a-Ge$_{18}$S$_{16}$Se$_{66}$ by ML-r2SCAN+rVV10 (remark: a learned potential made the glass) => Young's modulus 12 GPa
a-Sb$_{24}$Se$_{18}$Te$_{58}$ by ML-HSE06 (remark: a learned potential made the glass) => predicted gap without tail states 1.2 eV
Ia-3 Mg$_3$P$_2$ (110)/R-3m RbSmS$_2$ (10-14) interface by ML-r2SCAN+rVV10 (remark: this method failed a lab check) => work of separation 0.7 J/m²
monolayer MoTe2 on Sb(01-12) by ML-r2SCAN+rVV10 with HSE06 band edges (remark: this method failed a lab check) => electron barrier 0.5 eV
cubic CrRh$_3$(2 2 1) (space group Pm-3m) by ML-r2SCAN => surface energy 2.5 J/m²
monoclinic AsKO$_8$PZr (space group C2/m) by ML-HSE06 => predicted band gap 5.3 eV
rhombohedral BaNaO$_6$TaTi(11-20) (space group R3m) by ML-r2SCAN+rVV10 => surface energy 1.4 J/m²
HfSb in contact with a-SiO$_2$ by ML-r2SCAN (remark: a learned potential made the glass; this method failed a lab check) => effective work function 4.3 eV
SrPb4SeS4 (space group I4/m) by ML-r2SCAN+rVV10 => shear modulus 29 GPa
rhombohedral F$_6$NiPd (space group R-3), F vacancy hopping, ion charge: -1, path: the easiest by ML-HSE06 on a learned potential's paths => migration barrier 1.0 eV
MgSn2Se3 (space group Fddd) by ML-r2SCAN+rVV10 => electron effective mass 0.21 electron masses
trigonal Cr$_2$Ni$_2$O$_9$Ti$_2$ (space group P-3c1), for T = 300 K by ML-r2SCAN+U => isotopically pure lattice thermal conductivity 13 W/(m K)
largely disordered PbZn in contact with a-Al$_2$O$_3$ by ML-r2SCAN (remark: a learned potential made the glass) => unrelaxed work of separation 0.5 J/m²
monoclinic Pt$_2$Sr$_4$Zr$_3$ (space group C2/m) by ML-r2SCAN => plasma frequency 2.1 eV
Ti4Mo3Ru2O21 (space group R-3) by ML-r2SCAN+rVV10 => predicted band gap 0.2 eV
hexagonal O$_3$PbRb$_2$ (space group P6$_3$/mcm), for T = 300 K by ML-r2SCAN => isotopically pure lattice thermal conductivity 2.9 W/(m K)